crystal, symmetry, case, functional, remark, result
CsNiAlF6, "Imma, #74", -, ML-r2SCAN+rVV10, -, "isotropic average of the lattice thermal conductivity tensor at 300 K without isotopic disorder (phonon Boltzmann equation, r2SCAN meta-GGA) 2.03 W/(m K)"
La8Ru2In, "C2/m, #12", -, ML-r2SCAN, -, intraband plasma frequency 2.13 eV
Mg6TiO8, "Fm-3m, #225", "N_O, defect formation energy minimized over growth conditions", ML-r2SCAN with HSE06 band edges, further charges may be stable, energy of defect formation with the Fermi level at the gap centre 2.49 eV
RbTbTe2(01-18), "R-3m, #166", -, ML-r2SCAN+rVV10, 4f levels left out, ionization potential 4.57 eV
GaTeCl, "Pnnm, #58", -, ML-r2SCANh, without LO-TO splitting, highest-frequency Γ mode without LO–TO splitting 330 cm^-1
SbAs3Te6, "R3m, #160", -, ML-r2SCAN+rVV10, -, G 21.0 GPa
Au(001)–ScPO4(100) interface, -, -, ML-r2SCAN+rVV10 with HSE06 band edges, -, electron barrier height 2.48 eV
ScSn12, "I4/mmm, #139", -, ML-r2SCAN, -, G 17.8 GPa